Within ML-r²SCAN, an orthorhombic La₂Y₁₁ScSbPt₂(100) slab (Pnma) is found to have a work function of 3.0 eV.
Within ML-r2SCAN+rVV10, a trigonal V₂Te(0001) slab (P3̄m1) is found to have a work function of 4.3 eV.
triclinic Cu₃MgW₄O₁₆ (P1) was studied in ML-r²SCAN, where its shear modulus equals 58 GPa.
Within ML-r2SCAN with HSE06 band edges, cobalt at the magnesium position in orthorhombic MgSn₂O₃ (Pnma) (remark: further charges may be stable) is found to have a transition level above valence band (0/-1) of 1.4 eV.